Machine-learning estimates, not calculations

polar orthorhombic HfO2, Ni atom at an interstitial site beside substitutional Cd on the Hf sublattice by estimated HSE06 (remark: shallow levels aren't counted) -> +3/+2 thermodynamic level (from VBM) 0.42 eV
theta-Al2O3 in C2/m, Si on the Al site paired with a Fe interstitial by ML-HSE06 (remark: shallow levels aren't counted) -> location of ε(+1/0) above the valence band edge 5.87 eV